(100) strontium pyroborate surface (P2_12_12_1) by ML-r2SCAN meta-GGA -> tensile surface stress averaged over directions 0.0 N/m